Estimated by a model fitted to DFT

Calculations on As on O's site next to interstitial Ni in monoclinic HfO2 with estimated HSE06 yield a binding energy of the pair in charge state -1 of 0.8 eV.